formula; space group; system; theory; remark; result
Ba6FeSi2Ni3Ge6; #6; -; ML-r²SCAN; -; energy of formation -0.54 eV per atom
yttrium rhodium telluride Y2RhTe; #160; Te_Rh + Rh_Te antisite pair, charge: 0; ML-r²SCAN; -; energy to exchange two nearby atoms 1.67 eV
amorphous Ta79Bi14Sn7 oxide; -; -; ML-r²SCAN+rVV10; a learned potential made the glass; Young's modulus 87 GPa
a-La–Hf–Al–Mg–O (13.5 at.% La, 11.2 at.% Hf, 9.3 at.% Al, 4.6 at.% Mg and 61.3 at.% O); -; -; ML-r²SCAN+rVV10; a learned potential made the glass; density 6.35 g/cm³
CaPd4In2Ga; R-3m; -; ML-r²SCAN; -; plasma frequency 5.97 eV
Mg7SrO8; P4/mmm; (113) surface; ML-r²SCAN; -; surface energy 0.92 J/m²
barium vanadium oxide Ba2V13O22; #5; -; ML-r²SCAN+U; -; hole mass 10.8 m_e
BaGeSi3O9; #188; Pr incorporated on the Ba sublattice; ML-r²SCAN with HSE06 band edges; "further charges may be stable; 4f levels left out"; transition level above valence band (+1/0) 4.69 eV
cesium aluminum titanium oxide CsAlTiO4; #33; (100)-oriented surface; ML-r²SCAN+rVV10; -; ionization potential 5.68 eV
Y4Ga5Si2; R3; -; ML-r²SCAN; -; predicted band gap 0.00 eV
ZrSi2(021) on an In2O3(110) substrate; -; -; ML-r²SCAN+rVV10; this method failed a lab check; work of separation 2.00 J/m²
Ba6Sc2Ti5W2O23; #9; -; ML-r²SCAN+U; -; predicted band gap 0.74 eV